# Values estimated by a neural network for materials that may not exist

When CuBiI4 (P4_122) is calculated with ML-r2SCAN, the E_f is -0.4 eV/atom. When Ba2PtSn3 (Pmm2) is calculated with ML-r2SCAN, the bulk resistivity at room temperature is 66 micro-ohm cm. When lithium at an interstitial site in Ti2MgO5 (Cmcm) is calculated with ML-r2SCAN with HSE06 band edges (remark: further charges may be stable), the (1+/0) CTL above the VBM is 4.1 eV. We ran ML-r2SCAN and r2SCAN+rVV10 on HgMg2CaTe2Se2 (P-3m1) and found that its total (electronic + ionic) dielectric constant is 13. When KNb0.5Sb0.5O3/BaZr0.25Ti0.75O3 on KNbO3(001) is calculated with an ML model of a dielectric-dependent hybrid+SOC (remark: this method failed a lab check), the conduction band offset ΔEc (positive if lower in KNb0.5Sb0.5O3) is -0.7 eV. When CuPd(110) on NiSi(011) (MnP structure) is calculated with ML-r2SCAN+rVV10 (remark: this method failed a lab check), the W_sep is 3.5 J m-2. When 41HfO2·36ZrO2·16TiO2·7SrO glass is calculated with ML-r2SCAN with HSE06's shift (remark: a learned potential made the glass; this method failed a lab check), the estimated Tauc bandgap Eg is 4.5 eV. When C14H18MgO (C2/c) is calculated with ML-r2SCAN+rVV10, the me* is 5 m₀. We ran ML-DD-RSH-CAM on O vacancy in Zn2CdGa3N3O3 (P-1) (remark: further charges may be stable) and found that its (1+/0) CTL above the VBM is 1.8 eV. When ordered CaIn0.5Ga1.5GeAs4 (P42_12) is calculated with ML-r2SCAN+rVV10, the isotope-pure κph at T = 300 K, averaged over directions (BTE, r2SCAN) is 1.7 W m-1 K-1. We ran ML-r2SCAN+rVV10 with HSE06 band edges on a FeNi3(111) contact on ZnTe(110) (remark: this method failed a lab check) and found that its Schottky barrier Φn is 0.8 eV. When IrGaCl6 (C2) is calculated with ML-r2SCAN+rVV10, the me* is 3 m₀. When HfAu2Ba2 (C2/c) is calculated with ML-r2SCAN, the plasma frequency is 2.0 eV. We ran ML-r2SCAN+rVV10 on Be6Cu2Pd (I4/mmm) and found that its E_f is -0.2 eV/atom. When a vacant germanium site in Ca5Ge2N6 (C2/c) is calculated with ML-HSE06 (remark: further charges may be stable), the (0/1−) CTL above the VBM is 2.2 eV. When the BaxPb1−xHfO3 (x = 0.5)/SrxPb1−xHfO3 (x = 0.5) interface (substrate: LaScO3(001)) is calculated with an ML model of a dielectric-dependent hybrid+SOC (remark: this method failed a lab check), the conduction band offset ΔEc (positive if lower in Ba0.5Pb0.5HfO3) is 0.2 eV. When ordered Zn0.5Mg0.5F2 (P2_1/c) is calculated with ML-r2SCAN, the total (electronic + ionic) dielectric constant is 6.3. When a neutral vacant strontium site in NbSrO4 (C2/c) (Sr-rich growth conditions) is calculated with ML-r2SCAN, the defect formation energy is 10.7 eV. When a film of ZrZn on H-terminated diamond(111) is calculated with ML-r2SCAN, the interfacial energy σ is 0.5 J m-2. When Hf2Te3 (R-3) is calculated with ML-r2SCAN+rVV10, the G-modulus is 40 GPa. When NbVO4 (C2221) is calculated with ML-r2SCAN and HSE06, the optical permittivity ε_opt is 5.7. We ran ML-r2SCAN+rVV10 on Au3Sm3Sb4 (I-43d) and found that its me* is 0.27 m₀. We ran ML-HSE06 on a vanadium-for-beryllium substitution in BeO (P6_3mc) (remark: further charges may be stable) and found that its (0/1−) CTL above the VBM is 7.7 eV. We ran ML-HSE06+SOC on the InxGa1−xAs (x = 0.4375)/Ge interface (substrate: GaAs(001)) (remark: this method failed a lab check) and found that its conduction band offset ΔEc (positive if lower in In0.4375Ga0.5625As) is 0.3 eV. We ran ML-HSE06 on Na3In2AlTe6 (C2/c) and found that its estimated energy gap is 1.9 eV. When a neutral vacant fluorine site in Ni2CdRb3F9 (P-3m1) (F-rich growth conditions) is calculated with ML-r2SCAN+U, the defect formation energy is 5.3 eV. When the (110) facet of IrScLiAs (F-43m) is calculated with ML-r2SCAN, the surface energy per unit area is 1.1 J m-2. When 80.4MgO·13.8SnO2·5.8Al2O3 glass is calculated with ML-r2SCAN+rVV10 (remark: a learned potential made the glass), the gravimetric density is 3.7 g/cm3. When the (130) facet of ScCuSrS3 (Cmcm) is calculated with ML-r2SCAN, the IP is 4.2 eV. When Fr8Fe3Co3F20 (P-1) is calculated with ML-r2SCAN+U, the compression modulus is 40 GPa. We ran ML-HSE06 on Am6Sc4Ga5BO24 (I-4c2) and found that its estimated energy gap is 2.5 eV. When H2Hf2C2S (Pm) is calculated with ML-r2SCAN, the compression modulus is 94 GPa.